Estimates for ideal, clean interfaces

Calculations on tetragonal HfO2(001) with a monoclinic ZrS3(001) overlayer with ML-r2SCAN+rVV10 yield an interfacial work of separation of 0.33 J/m^2.